The following values are all machine-learning estimates of the named functional's results, rather than calculations or measurements. Some random noise has been added.

The estimated HSE06 value of the neutral-state binding energy for the first-neighbour pair formed by one Mo atom in place of a host Hf atom and C substituting for O in monoclinic HfO2 is about 3.21 eV.
In the case of a single W interstitial and the O vacancy on neighbouring sites in La2O3 (P-3m1), the pair binding energy (energy of the isolated neutral defects minus that of the neutral pair) from estimated HSE06 is 1.03 eV.
The estimated HSE06 data give the binding energy (cost of moving the two defects far apart, all species neutral) for a defect pair in Sc2O3 (Ia-3) with a single Br atom replacing O next to vanadium substituting for Sc as about -0.24 eV.
The estimated HSE06 result for the pair binding energy (neutral charge states, negative if unbound) of one Ru atom in place of a host Te atom and an adsorbed Li atom on neighbouring sites in monolayer MoTe2 is about 1.08 eV.
For reference, the estimated HSE06 neutral complex binding energy for the nearest-neighbour pair of interstitial Fe and Fe on the Ga sublattice in wurtzite GaN is 1.8 eV.
[estimated HSE06] The pair dissociation energy (energy needed to split the neutral pair into isolated neutral defects) for an interstitial Na atom in the first coordination shell of Te occupying one As site in zinc-blende GaAs is 0.21 eV.
In this work, the neutral-pair binding energy (positive when the pair is more stable than its separate neutral parts) for one Ti atom in place of a host In atom adjacent to substitutional As on the P site in zinc-blende InP at the estimated HSE06 level is 0.3 eV.
Using estimated HSE06, we find that the pair binding energy (energy of the isolated neutral defects minus that of the neutral pair) for Nb on the Si sublattice and F substituting for C on neighbouring sites in 3C-SiC is about 1.25 eV.
The neutral-pair binding energy for the nearest-neighbour pair of one Re atom in place of a host B atom and In occupying one B site in cubic BN, according to estimated HSE06, is 0.75 eV.
In estimated HSE06, the neutral-state binding energy associated with the Ga-on-Ti substitution in the first coordination shell of a single Pd interstitial in TiO2 (P42/mnm) is 2.8 eV.
